Surrogate-model predictions

zinc-blende BAs, complex of an extra, interstitial B atom and interstitial Cu; estimated HSE06; complex binding energy with E_F at mid-gap 1.07 eV
anatase TiO2, Al_Ti-C_O complex; ML-predicted HSE06; binding energy (Fermi level at mid-gap) 1.5 eV
diamond cubic Si, one P atom in place of a host Si atom next to Li at an interstitial site; ML-estimated HSE06; binding energy evaluated at the valence band's top -0.55 eV
Hf0.5Zr0.5O2 in hafnia's polar orthorhombic form, with Hf and Zr in alternate (001) planes, In_Zr-Na_Hf complex; ML-predicted HSE06; binding energy at E_F = the host's own trapped hole's level 0.58 eV
m-ZrO2, complex of C on the Zr site and substitutional Cl on the O sublattice; surrogate HSE06; binding energy (positive if they attract) (Fermi level at the host's own trapped hole's level) 1.67 eV
monoclinic HfO2, N_O-N_O complex; ML-HSE06 (remark: shallow levels aren't counted); ε(+4/+3) measured down from the conduction band edge 4.41 eV
zinc-blende GaP, complex of a Be atom at an interstitial site and interstitial Co; surrogate HSE06 (remark: shallow levels aren't counted); +3/+1 level, VBM-referenced 0.63 eV
Y2O3, diffusing Sr interstitials carrying total charge +2, bixbyite; ML-r2SCAN; hopping barrier for long-range diffusion 1.77 eV